# Approximate values from a learned model

According to ML-r2SCAN, the (011) surface of Sr2Be2AlBF14 in P21/c has a surface energy per unit area of 0.51 J/m^2.

At the ML-r2SCAN level, the (100) surface of Sc5Pd2 in C2/c shows a surface energy per unit area of 1.38 J/m^2.

According to ML-r2SCAN, IrAg₅TiLa₆(110) in Cmmm has a surface energy per unit area of 0.87 J/m^2.

At the ML-r2SCAN level, the (001) surface of La2SnO2S3 in Pnma shows a surface energy per unit area of 0.63 J/m^2.

According to ML-r2SCAN, Y₅Si₃C(21-32) in P6₃/mcm has a surface energy per unit area of 1.19 J/m^2.

At the ML-r2SCAN level, Ba₂SrSb₂(0001) in P-3m1 shows a surface energy per unit area of 0.35 J/m^2.

According to ML-r2SCAN, InCo₂Ge(100) in Fm-3m has a surface energy per unit area of 1.10 J/m^2.

At the ML-r2SCAN+rVV10 level, ordered PtMnTe₀.₅Se₀.₅(100) in P2₁ shows a surface energy per unit area of 0.60 J/m^2.

At the ML-r2SCAN+U level, Nd₂BeO₄(210) in Pnma shows a surface energy per unit area of 1.01 J/m^2.

At the ML-r2SCAN level, MoTiC₂(10-11) in R-3m shows a surface energy per unit area of 2.54 J/m^2.

According to ML-r2SCAN, RuPa(110) in Pm-3m has a surface energy per unit area of 1.14 J/m^2.

At the ML-r2SCAN level, Zn₇Be₇Lu₂Se₁₀S₇(001) in P2₁/m shows a surface energy per unit area of 0.49 J/m^2.